Estimates from a network trained on simulations (not calculations).

With ML-r2SCAN+rVV10, we obtain for La6AsP2Se2S (C2/m) a predicted band gap Eg of 0.00 eV.

Calculations on the (10-10) La7H3 surface (P6_3mc) with ML-DFT-PBEsol yield a γ_surf of 0.78 J m-2.